Surrogate-model predictions

surrogate r²SCAN+rVV10 gives P63/mmc Ti2AlC(0001) on Pnma Bi2S3(100) (remark: this method failed a lab check: work of separation) an ideal work of separation of 3.1 J/m2.